Machine-learning estimates, not calculations

| compound | space group | case | theory | remark | result |
|---|---|---|---|---|---|
| magnesium oxide | - | B-Cl pair (B_Mg–Cl_O) | ML-predicted HSE | - | complex binding energy (positive if bound) for p-type limit, E_F = E_v 0.65 eV |
| rhombohedral yttrium oxyfluoride | - | interstitial Ca (Ca_i) diffusion, charge state +2 | surrogate r²SCAN | - | migration barrier 1.89 eV |
| 2H-tungsten disulfide | #194 | Mo-F pair (Mo_W–F_i) | ML-estimated HSE | - | complex binding energy (positive if bound) for Mo_W[0] + F_i[−] → (Mo_W-F_i)[−] -0.07 eV |
| 4H-silicon carbide | - | In-P pair (In_Si–P_Si) | ML-estimated HSE | shallow levels aren't counted | (0/+) donor level above the valence band 0 eV |
| zinc telluride | - | interstitial Al (Al_i) diffusion, charge state +1 | estimated r²SCAN | - | migration barrier 1.01 eV |
| low quartz (silica) | - | B-vacancy pair (B_Si–V_Si) | ML-estimated HSE | - | complex binding energy (positive if bound) for n-type limit, E_F = E_c -2.08 eV |
| gallium phosphide | - | migration of the Be_Ga–V_Ga pair, charge state -4 | ML-estimated HSE | - | migration barrier 2.12 eV |
| silicon | - | Li-P pair (Li_Si–P_Si) | surrogate HSE | - | complex binding energy (positive if bound) for E_F = E_v + E_g/2 1.22 eV |
| IGZO | #10 | Hf-P pair (Hf_Zn–P_Zn), chemically ordered alloy | surrogate HSE | - | complex binding energy (positive if bound) for Hf_Zn[2+] + P_Zn[+] + 2 e⁻ → (Hf_Zn-P_Zn)[+] -0.07 eV |
| monoclinic hafnium oxide | - | hafnium divacancy (V_Hf–V_Hf) | estimated HSE | - | complex binding energy (positive if bound) for V_Hf[2−] + V_Hf[−] → (V_Hf-V_Hf)[3−] 1.54 eV |
| zinc-blende InP | F-43m | Nb on In's site next to Ta on In's site | estimated HSE | - | complex binding energy (positive if bound) for Nb_In[0] + Ta_In[+] → (Nb_In-Ta_In)[+] 0.27 eV |
| SiGe | F-43m | C migration by the interstitial mechanism, ordered zinc-blende, charge -2 | ML-HSE | - | migration barrier 0.91 eV |
| β-Si3N4 | P63/m | Mg on Si's site next to Sc on Si's site | ML-HSE | shallow levels aren't counted | acceptor ionization energy (−/0) 0.83 eV |
| monoclinic zirconia | #14 | Sr-for-Zr substitution complexed with interstitial vanadium | ML-HSE | - | complex binding energy (positive if bound) for Sr_Zr[0] + vanadium_i[3+] → (Sr_Zr-vanadium_i)[3+] 0.39 eV |
| fluorite-type cobalt disilicide | - | migration of the Nb_Si–V_Si pair | ML-estimated r²SCAN | - | migration barrier 2.15 eV |
| diamond-cubic Ge | Fd-3m | Bi on Ge's site next to interstitial Ni | estimated HSE | - | complex binding energy (positive if bound) for neutral pair from neutral constituents -0.1 eV |
| tetragonal germanium dioxide | - | La-Zn pair (La_Ge–Zn_Ge) | surrogate HSE | - | complex binding energy (positive if bound) for La_Ge[0] + Zn_Ge[0] → (La_Ge-Zn_Ge)[0] 1.31 eV |
| cubic boron nitride | - | P-Se pair (P_B–Se_N) | estimated HSE | shallow levels aren't counted | (−/+) transition level above the valence band 4.7 eV |
| CuAu-type In0.5Ga0.5As | - | Lu-Mn pair (Lu_In–Mn_i), chemically ordered alloy | estimated HSE | - | complex binding energy (positive if bound) for p-type limit, E_F = E_v 0.17 eV |
| 2H-tungsten diselenide | #194 | Al-S pair (Al_W–S_Se) | ML-predicted HSE | shallow levels aren't counted | (2−/−) double acceptor level above the valence band 0.61 eV |
| cubic indium oxide | - | Si-F pair (Si_O–F_i) | surrogate HSE | shallow levels aren't counted | (+/3+) transition level above the valence band 2.06 eV |
| gallium nitride | - | H-Ni pair (H_i–Ni_i) | ML-estimated HSE | - | complex binding energy (positive if bound) for H_i[−] + Ni_i[0] → (H_i-Ni_i)[−] 0.56 eV |
| zinc selenide | - | Zr-C pair (Zr_Zn–C_i) | surrogate HSE | - | complex binding energy (positive if bound) for Zr_Zn[+] + C_i[−] → (Zr_Zn-C_i)[0] 1.38 eV |
| cubic scandium oxide | - | vacancy-C pair (V_O–C_i) | ML-predicted HSE | shallow levels aren't counted | acceptor ionization energy (−/0) 4.38 eV |
| θ-Al2O3 | C2/m | C on O's site next to Nb on Al's site | ML-HSE | shallow levels aren't counted | (2−/−) double acceptor level below the conduction band 0.77 eV |
| fluorite-type calcium fluoride | - | interstitial Cu (Cu_i) diffusion, charge state 0 | ML-r²SCAN | - | migration barrier 1.17 eV |
| monoclinic gallium oxide | - | Ca-K pair (Ca_Ga–K_i) | ML-HSE | - | complex binding energy (positive if bound) for n-type limit, E_F = E_c 0.6 eV |
| gallium arsenide | - | Sn-Li pair (Sn_Ga–Li_i) | ML-HSE | - | complex binding energy (positive if bound) for n-type limit, E_F = E_c -0.05 eV |
| aluminum nitride | - | interstitial Sb (Sb_i) diffusion, charge state +5 | ML-HSE | - | migration barrier 3.28 eV |
| rutile titanium dioxide | - | Fe-for-Ti substitution complexed with interstitial vanadium | estimated HSE | shallow levels aren't counted | acceptor ionization energy (−/0) 2.93 eV |
| bixbyite yttrium oxide | - | C-N pair (C_O–N_i) | ML-predicted HSE | shallow levels aren't counted | (5−/3−) transition level above the valence band 5.2 eV |
| 2H-MoS2 | P63/mmc | Ca on Mo's site next to Zn on Mo's site | ML-predicted HSE | - | complex binding energy (positive if bound) for Ca_Mo[−] + Zn_Mo[0] → (Ca_Mo-Zn_Mo)[−] 1.26 eV |